ML estimates for possibly hypothetical materials (not calculations)

We ran ML-r2SCAN on a learned potential's paths on vacancy-mediated phosphorus self-diffusion in Ho2Cu12P7 (P-6, hexagonal) (path: the easiest) and found that its migration barrier is 0.84 eV.
When vacancy-mediated rubidium self-diffusion in Rb3Co2PaO6 (C2/m, monoclinic) (ion charge: 2, path: the easiest) is calculated with ML-r2SCAN+U on a learned potential's paths, the migration barrier is 0.53 eV.